# Properties predicted by machine learning for known or invented materials

compound; symmetry; case; functional; remark; result
ZnInGeSnOx glass (Zn:In:Ge:Sn = 41:26:19:14); -; -; ML-r2SCAN+rVV10; a learned potential made the glass; density 5.92 g/cc
RuMo2Hf3; P4/mmm; -; ML-DFT (r2SCAN); -; K0 175 GPa
chalcopyrite-ordered Ga2SbAs; -; iron-on-gallium substitution; ML-r2SCAN+rVV10 with HSE06 band edges; further charges may be stable; (0/-1) defect level above the top of the valence band 0.37 eV
P-Ti3AlC(111) on antifluorite Na2Te(111); -; -; ML-r2SCAN+rVV10 with HSE06 band edges; this method failed a lab check; n-type SBH 0.14 eV
Ti6AlIn4Ru; C2; -; ML-DFT (r2SCAN); -; formation energy per atom -0.30 eV atom⁻¹
InPd2Sr2; Immm; -; ML-DFT (r2SCAN); -; plasma frequency 4.09 eV
Cu7Zn3VAl2Ca6; C2/c; -; ML-DFT (r2SCAN); -; plasma frequency 2.43 eV
ML GeS supported on ZrSiS; -; -; ML-r2SCAN+rVV10; -; unrelaxed work of separation W_sep 0.32 J/m2
Ru5CAs3(11-22) surface; P63/mcm; -; ML-DFT (r2SCAN); -; surface energy 1.07 J/m2
Fe(110)–pseudobrookite-type Ta3N5(110) interface; -; -; ML-r2SCAN+rVV10; this method failed a lab check; interfacial cleavage energy 2.45 J/m2
LaZr4Se8; R-3m; -; ML-DFT (r2SCAN); -; plasma frequency 3.07 eV
AlPd2HfSr; I-4m2; -; ML-DFT (r2SCAN); -; K0 87 GPa
Y4CS3; Cmmm; -; ML-hybrid DFT (HSE06); -; estimated bandgap 0.00 eV
amorphous Y17S83; -; -; ML-r2SCAN with HSE06's shift; "a learned potential made the glass; this method failed a lab check"; estimated optical band gap (Tauc) 2.37 eV
PdPb2/SiGe(110) Schottky contact; -; -; ML-DFT (r2SCAN); -; interfacial energy γ 0.60 J/m2
Y2AgCd; P4mm; -; ML-DFT (r2SCAN); -; electrical resistivity at 300 K 30.3 μΩ cm
AuBa4KS4; I4/mmm; -; ML-DFT (r2SCAN); -; ε_inf 4.79
MoZr3Hf2N6; P4/mmm; -; ML-DFT (r2SCAN); -; estimated bandgap 0.00 eV
Li2Sn(OH)6; P-4m2; (110) surface; ML-DFT (r2SCAN); -; VBM depth below vacuum 6.53 eV
ZrPdP; I4/mmm; -; ML-DFT (r2SCAN); -; estimated bandgap 0.00 eV
PdS2I3Br3; P-1; -; ML-hybrid DFT (HSE06); -; estimated bandgap 1.74 eV
WTa16Cr15O88; R3m; -; ML-r2SCAN+rVV10; -; estimated bandgap 2.10 eV
amorphous TaAlO4 on 4H-SiC; -; -; ML-r2SCAN with hybrid band edges; "a learned potential made the glass; this method failed a lab check"; conduction band offset (barrier for electrons) 0.59 eV
GaPd6Ca2; P-3m1; -; ML-DFT (r2SCAN); -; plasma frequency 4.02 eV